A fitted model's guesses for materials that may not exist:

We ran ML-DFT-r2SCAN on YAuRhPt in P-1 and found that its bulk modulus K is 159 GPa.
We ran ML-DFT-HSE06 on an As substitutional on Te in Ga2TeSe2 in I4_1md (remark: further charges may be stable) and found that its trap level Et − Ev (0/-1) is 0.80 eV.
We ran ML-DFT-HSE06 on PaO(BO3) in Pmma and found that its estimated band-gap energy is 4.69 eV.
We ran ML-DFT-r2SCAN on the (2-21) surface plane of Nb2Cu3Bi4O17 in P-1 and found that its γ_surf is 0.70 J m-2.